Estimated by a model fitted to DFT

## Zr3Te(110) (I-4) grown on scandium monogermanide (010) (Cmcm)
ML-r²SCAN+rVV10 results
work of separation: 2.9 J m⁻²

## copper(100) (Fm-3m) grown on lithium selenide (111) (Fm-3m)
ML-r²SCAN+rVV10 results
remark: this method failed a lab check: work of separation
work of separation: 0.7 J m⁻²